Surrogate-model predictions

- kesterite Cu₂ZnSnS₄ (100) with a rhombohedral La₄Ti₃O₁₂ (10-14) overlayer: ML-estimated r2SCAN+rVV10 work per unit area to separate the interface into two free surfaces 1.18 J m⁻²
- Pm-3m MgAg(100) on C2/m In2Si2O7(110): ML-estimated r2SCAN+rVV10 (remark: this method failed a lab check: work of separation) work per unit area to separate the interface into two free surfaces 2.2 J m⁻²